Estimated by a model fitted to DFT

According to estimated HSE06, the manganese-vacancy pair (Mn_Zr–Va_Zr) in baddeleyite (zirconium(IV) oxide) (remark: shallow levels aren't counted) has a transition level above valence band (-1/-2) of 1.99 eV.
According to ML-HSE06, the molybdenum-fluorine pair (Mo_Ga–Fᵢ) in beta-gallium sesquioxide (C2/m) (remark: shallow levels aren't counted) has a transition level above valence band (0/-1) of 3.62 eV.
At the estimated HSE06 level, the vacancy-vacancy pair (Va_Al–Va_Al) in theta-aluminum(III) oxide (remark: shallow levels aren't counted) shows a transition level above valence band (-5/-6) of 3.34 eV.
According to ML-estimated HSE06, the chromium-hydrogen pair (Crᵢ–Hᵢ) in polar orthorhombic hafnium(IV) oxide (Pca2₁) (remark: shallow levels aren't counted) has a transition level above valence band (-3/-4) of 6.01 eV.
At the ML-HSE06 level, the germanium-lanthanum pair (Ge_Zr–La_Zr) in hafnium zirconate (HfZrO₄) (Pc) (chemically ordered alloy) (remark: shallow levels aren't counted) shows a transition level above valence band (0/-1) of 1.01 eV.
According to ML-HSE06, the arsenic-chromium pair (As_Si–Crᵢ) in 4H-carborundum (P6₃mc) (remark: shallow levels aren't counted) has a transition level above valence band (+3/+2) of 0.38 eV.
According to ML-estimated HSE06, the aluminum-silicon pair (Al_Ga–Si_N) in alpha-gallium mononitride (remark: shallow levels aren't counted) has a transition level above valence band (0/-1) of 1.51 eV.